Estimates from a network trained on simulations for known or invented materials (not simulated directly):

formula; symmetry; case; functional; result
SnZnAu6Ba2; No. 12; -; ML-DFT (r2SCAN); reflectance (λ = 650 nm) 62.9 %
PdNi16Mn3Ta4; No. 1; -; ML-DFT (r2SCAN); ε″ (interband, 2 eV) 29.1
Zr6As; No. 162; -; ML-DFT (r2SCAN); phonon free energy F_ph(1000 K) -424 meV/atom
Al2GaAu6; No. 15; -; ML-DFT (r2SCAN); solar absorptance α_s (opaque) 24.5 %
PbF2; C2/c; -; ML-DFT (r2SCAN); band gap pressure coefficient -19 meV/GPa
NbTa3K4O12; No. 146; -; ML-DFT (r2SCAN); phonon cut-off frequency ν_max 932 cm⁻¹
GaAgTe2; No. 115; 300 K; ML-r2SCAN+rVV10; frequency ω at which the normalized cumulative κ_L reaches 50% 35.9 cm⁻¹
K3AsO4; No. 31; -; ML-r2SCAN+rVV10; net magnetic moment μ 0.000 μ_B/atom
MgZnPd4; No. 12; -; ML-DFT (r2SCAN); resistivity scaling figure of merit ρλ for the best axis 9.5 ×10⁻¹⁶ Ω m²
FeScLa2O6; No. 14; -; ML-DFT (r2SCAN); K/μ 2.07
TiMn2As6; No. 20; -; ML-r2SCAN+rVV10; elastic constant C66 53.1 GPa
Sc6C2O3Nb; No. 12; -; ML-DFT (r2SCAN); ε″ (interband, 2 eV) 10.2